* Y2Co5P4 (space group Fmmm): ML-DFT (r2SCAN) maximum spin moment within an atomic sphere 0.85 Bohr magnetons